Machine-learning estimates, not calculations

| crystal | theory | remark | work of separation W_sep [J/m2] |
|---|---|---|---|
| Fm-3m CaF2(110) grown on P2_1/m In6S7(101) | estimated r²SCAN+rVV10 | - | 0.43 |
| Fm-3m PbTe(110) grown on P-4m2 InGaSb2(100) [zincblende (110)] | estimated r²SCAN+rVV10 | - | 0.81 |
| I4/m Hf5Te4(110) grown on Pm-3m HoHg(110) | estimated r²SCAN+rVV10 | - | 1.55 |
| Im-3m V(100) grown on I4/m Nb21S8(110) | estimated r²SCAN+rVV10 | - | 4.45 |
| Imm2 Cu2SnTe3(010) grown on P4_2/mnm TaO2(100) | estimated r²SCAN+rVV10 | - | 0.26 |
| P6_3/mmc Zr(10-11) grown on Fmmm Rb2P3(111) | estimated r²SCAN+rVV10 | this method failed a lab check: work of separation | 1.98 |
| P-3m1 Ba3MgNb2O9(11-20) on Fm-3m Cs2TeCl6(110) | estimated r²SCAN+rVV10 | - | 0.6 |
| P6_3/mmc WS2(0001) grown on R-3 CrBr3(0001) | estimated r²SCAN+rVV10 | - | 0.24 |
| N-terminated ε-Fe2N-type Ta2N(11−21) with a Pt(111) overlayer | estimated r²SCAN+rVV10 | this method has passed no lab check, and failed one on pairs that react | 3.11 |
| Fm-3m Cu(111) on Im-3m Cr(111) | estimated r²SCAN+rVV10 | - | 3.49 |
| Fd-3m MgAl2O4(100) grown on Fm-3m BaO(100) | estimated r²SCAN+rVV10 | - | 1.62 |
| Fm-3m TaC(100) grown on Immm CsS(011) | estimated r²SCAN+rVV10 | this method failed a lab check: work of separation | 0.43 |
| Pm-3m VTc(111) grown on P6_3/mcm Y5Si3(0001) | estimated r²SCAN+rVV10 | - | 3.73 |
| Fm-3m Fe3Al(100) grown on Fm-3m YP(100) | estimated r²SCAN+rVV10 | - | 2.61 |
| Pnnm Pd2B(010) grown on Fm-3m Co2MnSi(110) | estimated r²SCAN+rVV10 | - | 3.17 |
| R-3 BaSnF6(01-12) on Fm-3m SrF2(110) | estimated r²SCAN+rVV10 | - | 0.62 |
| Pm-3m VTc(111) on P63mc ZnS(10-10) | estimated r²SCAN+rVV10 | this method failed a lab check: work of separation | 2.05 |
| P4_2/nmc Nb4O5(201) grown on Pnma SrZnO2(100) | estimated r²SCAN+rVV10 | this method failed a lab check: work of separation | 1.39 |
| I41md TaP(001) on Pnnm CuSe2(010) | estimated r²SCAN+rVV10 | - | 3.26 |
| P-3m1 Ti2O(0001) grown on Cmcm Hf3AlN(001) | estimated r²SCAN+rVV10 | - | 3.76 |
| C(0001) (graphite type) with a Pb(001) overlayer | estimated r²SCAN+rVV10 | this method failed its lab check | 0.33 |
| P6_3/mmc Ti2GaC(0001) grown on I4/mmm TiAl3(001) | estimated r²SCAN+rVV10 | - | 4.53 |
| Pm-3n Nb3Ge(111) grown on R-3 YI3(0001) | estimated r²SCAN+rVV10 | this method failed a lab check: work of separation | 0.73 |
| P63/mmc Os(10-10) on Pm-3m VIr3(111) | estimated r²SCAN+rVV10 | - | 5.67 |